Properties predicted by machine learning for materials that may not exist

With ML-r2SCAN meta-GGA, we obtain for H₁₆Ti₄Tl₃ (P4̄m2) a formation energy per atom of -0.2 eV per atom.
Calculations on Ba2BiAu3Sn4 (P-4m2) with ML-r2SCAN meta-GGA yield an estimated Eg of 0.0 eV.
With ML-r2SCAN+rVV10, we obtain for a-(TeO₂)₀.₅₈₈(SiO₂)₀.₂₈₂(Ta₂O₅)₀.₁₁₃(La₂O₃)₀.₀₁₇ (remark: a learned potential made the glass) a formation energy of -2.0 eV per atom.
Calculations on ordered Mg₀.₅Zn₀.₅S₂O₇ (P2₁/c) with ML-HSE06 hybrid DFT (remark: without LO-TO splitting) yield a highest Γ-point phonon frequency of 1410 1/cm.